Estimated by a model fitted to DFT

low quartz (O2Si), vanadium interstitial complexed with a vacant O site; ML-estimated HSE06 hybrid DFT (remark: shallow levels aren't counted); (0/−) thermodynamic transition level above the valence band edge 6.74 eV
alpha-Al2O3 (R-3c), Fe substituting for Al and Zn on the Al sublattice side by side; ML-HSE06; charge-neutral pair binding energy 0.78 eV
4H-SiC, Te on C's site next to interstitial Li; ML-estimated HSE06 (remark: shallow levels aren't counted); ε(+1/-1) − E_V 3.09 eV
rutile SnO2, Cu_Sn substitution paired with a vacancy on the O site; ML-predicted HSE06; complex binding energy, Cu_Sn(0) + v_O(+2) → Cu_Sn–v_O(+2) 1.39 eV
wurtzite GaN (P63mc), single Na atom replacing Ga with the C-on-Ga substitution as its nearest neighbour; ML-estimated HSE06; binding energy of the neutral pair 4.46 eV
monoclinic HfO2, Ag_Hf-Lu_Hf pair; ML-HSE06; fixed-charge binding energy (q = +1) 0.71 eV
h-BN (P63/mmc), Sr substituting for B as a nearest neighbour of one C atom in place of a host B atom; ML-predicted HSE06; fixed-charge binding energy for C_B(+1) + Sr_B(0) → C_B–Sr_B(+1) 1.39 eV
tetragonal SrTiO3, B occupying one Sr site paired with Ge substituting for Sr at nearest-neighbour distance; surrogate HSE06; binding energy (positive if they attract) (B_Sr(+1) + Ge_Sr(+2) → B_Sr–Ge_Sr(+3)) 0.48 eV